A fitted model's guesses.

compound  space group  system  functional  remark  trap level Et − Ev (1+/0) [eV]
AlSiBCl2O4  I-42m, tetragonal  Cl-site S (S_Cl)  ML-hybrid DFT (HSE06)  further charges may be stable  1.35